Estimates, from a fitted model

For each compound: ML-estimated Debye temperature [K]; ML-estimated formation enthalpy [eV/atom]; ML-estimated temperature of fusion [K]; ML-estimated thermal conductivity κ [W/(m K)]; ML-estimated shear modulus [gigapascals]
TbCu₃Ir₄O₁₂ | 369 -1.21 1500 4.42 65
Mn₃Sb₀.₉₉₅Cr₀.₉₈₅In₀.₀₁Te₀.₀₁ | 312 -0.11 1300 3.97 46.0
LaCuSeS | 273 -1.60 1600 1.23 34.9
HoAgBi (P6₃mc, No. 186) | 191 -0.59 1500 1.82 32.5
Ba₃NiRhO₆ | 293 -2.19 1600 1.75 41.9
Nb₂.₄₄Mn₀.₅₆ | 315 -0.03 2000 30.6 49.9
ZrAlS₂ | 458 -1.48 1700 13.9 60
GdIn₂Pd₃ | 222 -0.76 1600 20.6 38.2